Compound & Space group & Case & Theory & E$_{vac}$ − E$_{F}$ [eV] \\
\hline
Sc-Pd-Pt-Cu compound ScPdPtCu & I$\bar{4}$m2 & (100) face & ML-r2SCAN & 4.2 \\